# Properties predicted by machine learning for known or invented materials

[ML-r2SCAN+D3] amorphous Se0.43As0.39Ga0.11Te0.07 (remark: a learned potential made the glass): formation energy per atom = -0.13 eV/atom
[ML-HSE06] BaY2Fe8CuO14 (P21): predicted band gap = 1.76 eV
[ML-r2SCAN+rVV10] amorphous Te0.51La0.37Zr0.12 (remark: a learned potential made the glass): formation energy per atom = -1.28 eV/atom
[ML-r2SCAN] SrY3Ag4F17 (P1): predicted band gap = 0.19 eV
[ML-HSE06 + SOC] interface of In0.1875Al0.125Ga0.6875P with AlAs0.75Sb0.25, (001) orientation, at the in-plane lattice constant of GaAs (remark: this method failed a lab check): valence band discontinuity ΔE_v (positive if higher in the first layer) = -0.39 eV
[ML-r2SCAN with HSE06 band edges] GaN(10-10) contacted by Ni2Si (remark: this method failed a lab check): n-type SBH = 0.95 eV
[ML-r2SCAN] tetragonal Mg8As (I4/mmm, tetragonal): K_0 = 42.4 GPa
[ML-r2SCAN] (110)-oriented cubic CoLi3Be4 surface (Im-3m, cubic): surface energy per unit area = 1.04 J/m²
[ML-RPBE] (001)-oriented tetragonal MgV2O3 surface (P4_2/nmc, tetragonal): RPBE ΔE_ads(*Cl) = -1.86 eV
[ML-r2SCAN+D3] amorphous As20Ga9S56Se15 (remark: a learned potential made the glass): formation energy per atom = -0.13 eV/atom
[ML-r2SCAN with HSE06's shift] amorphous Si0.72W0.28O2.28 (remark: a learned potential made the glass; this method failed a lab check): predicted Tauc gap = 4.56 eV
[ML-HSE06 + SOC] AlAs0.375P0.625/In0.375Ga0.625As0.5625P0.4375 on InP(110) (remark: this method failed a lab check): valence band discontinuity ΔE_v (positive if higher in the first layer) = -0.46 eV
[ML-r2SCAN] orthorhombic CaWO4 (Cmcm, orthorhombic): low-frequency dielectric constant = 7.1
[ML-r2SCAN+rVV10 with HSE06 band edges] F-43m ErNiSb(110) on R-3m Ba3Nb2O8(01-12) (remark: 4f levels left out): valence band discontinuity ΔE_v (positive if higher in the film) = 4.52 eV
[ML-HSE06 + SOC] MgS0.75Se0.0625Te0.1875/AlAs on Ge(110) (remark: this method failed a lab check): valence band discontinuity ΔE_v (positive if higher in the first layer) = -1.07 eV
[ML-r2SCAN] tetragonal MgPt4Zn2Ge (P4/mmm, tetragonal): K_0 = 181 GPa